Calculated results with some random noise added

| Formula | Case | Functional | Remark | Charge-state transition level (+1/0) under the CBM [eV] |
|---|---|---|---|---|
| monoclinic Ga₂O₃ | (Li_Ga + In_Ga) complex | approximate HSE | the host may rearrange around In_Ga–Li_Ga(+1) | 3.7 |